# Machine-learning estimates for possibly hypothetical materials (not simulated directly)

Calculations on Rb2K2PdTe2Cl2 [Cmmm] with ML-r²SCAN+rVV10 yield a ΔEf of -1.5 eV/atom. Calculations on Sn3AsP2 [I4/mmm] with ML-HSE06 yield an estimated bandgap energy of 0.0 eV. With ML-r²SCAN with HSE06's shift, we obtain for amorphous Ge19S27Sb47Se7 (remark: a learned potential made the glass; this method failed a lab check) an estimated Tauc-plot optical bandgap of 0.4 eV. With ML-r2SCAN, we obtain for ScCu4Zn [F-43m] a Drude plasma energy ħΩ_p of 4.9 eV.